Approximate values from a learned model for real and hypothetical materials (not simulated directly):

formula, space group, case, functional, remark, result
interface between Pt3Rh and a-SiO2, -, -, ML-r2SCAN meta-GGA, a learned potential made the glass, unrelaxed work of separation 0.5 J/m²
lanthanum lutetium gold selenide La2LuAu4Se10, Cmcm, -, ML-r2SCAN meta-GGA, -, shear modulus 20 GPa
MgTe (magnesium telluride), P6_3/mmc, (10-10) surface plane, ML-r2SCAN+rVV10, -, ionization energy 5.6 eV
sodium antimonate/Ba0.5Sr0.5Zr0.75Sn0.25O3 heterojunction grown on NaNbO3(001), -, -, an ML model of a dielectric-dependent hybrid+SOC, this method failed a lab check, hole barrier from the first layer into the second -0.5 eV
CdGeBi2, I-42d, -, ML-rev-vdW-DF2, -, formation energy 0.2 eV per atom
magnesium hafnium chloride MgHfCl6, P-31c, -, ML-HSE06 hybrid DFT, -, estimated band gap 5.5 eV
amorphous Si64Ba22Zn14 oxide, -, -, ML-r2SCAN+rVV10, a learned potential made the glass, formation energy -2.9 eV/atom
intermetallic FeZn3Al4(103) surface, P4/mmm, -, ML-r2SCAN meta-GGA, -, work function 4.3 eV
Ag2ZnSiO4(010) (Pc) with a niobium(110) (Im-3m) overlayer, -, -, ML-r2SCAN+rVV10 with HSE06 band edges, this method failed a lab check, electron barrier 0.1 eV
InGaAs (In fraction 0.3125)/InGaAs (In fraction 0.3125) heterojunction grown on GaAs(110), -, -, ML-HSE06+SOC, this method failed a lab check, hole barrier from the first layer into the second 0.0 eV
CuZn3O(PO4)2, C2/m, -, ML-r2SCAN meta-GGA, -, electron effective mass 16 electron masses
potassium(110)/lithium phosphate (110) interface, -, -, ML-r2SCAN+rVV10 with HSE06 band edges, -, electron barrier 2.6 eV